These calculated values have been blurred a little, so none is exact

formula, symmetry, system, theory, remark, result
HfZrO₄ (HZO), Pc, "Mg_Hf-Ga_Hf, long-range-ordered alloy", approximate HSE06, the host may rearrange around Ga_Hf–Mg_Hf(+2); the host may rearrange around Ga_Hf–Mg_Hf(+1), (+2/+1) defect level above the top of the valence band 0.19 eV
ferroelectric orthorhombic hafnium oxide, -, Ta_Hf-Mg_Hf, approximate HSE06, some electrons of Mg_Hf–Ta_Hf(-6) may be the host's own; Mg_Hf–Ta_Hf(-6) may not be converged; some electrons of Mg_Hf–Ta_Hf(-7) may be the host's own; Mg_Hf–Ta_Hf(-7) may not be converged, (-6/-7) defect level above the top of the valence band 6.75 eV
InGaZnO₄ (IGZO), P2/m, "V_Ga-Li_Zn, long-range-ordered alloy", approximate HSE06, the host may rearrange around Li_Zn–v_Ga(-1); Li_Zn–v_Ga(-3) can rearrange into a lower defect; Li_Zn–v_Ga can rearrange into a lower defect, (-1/-3) defect level above the top of the valence band 2.1 eV